Output of a DFT surrogate for real and hypothetical materials (not calculations).

crystal & space group & case & method & remark & result \\
\hline
ZrMg₆S₈ & Fm3̄m & - & ML-r2SCAN+rVV10 & - & hole mass 1.12 mₑ \\
Cu2MgGeSeS3 & Cm & Ge on Mg's site, in the growth that favours it most & ML-r2SCAN with HSE06 band edges & further charges may be stable & defect formation energy with E_F halfway between the VBM and CBM 1.12 eV \\
PdGeO4 & C2/m & Ho on Pd's site & ML-r2SCAN+rVV10 with HSE06 band edges & further charges may be stable; 4f levels left out & ε(+/0) − E_v 0.76 eV \\
TiO2Si2 & I4/mmm & - & ML-HSE06 & - & predicted VBM–CBM gap 0.00 eV \\
NdBi2O4Cl & P4/mmm & - & ML-r2SCAN & - & direction-averaged phonon thermal conductivity of the isotopically pure crystal at 300 K from the Boltzmann transport equation with r2SCAN 5.8 W/(m K) \\
Au₆AgZn₄Al₇Dy & Immm & - & ML-r2SCAN & - & bulk resistivity at room temperature 14.1 micro-ohm cm \\
Ag (001)/LiCl (110) & - & - & ML-r2SCAN+rVV10 & this method failed a lab check & interfacial work of separation 0.46 J m-2 \\
IrAlSi & P6̄2m & (303̄2)-oriented surface & ML-r2SCAN & - & E_surf 1.50 J m-2 \\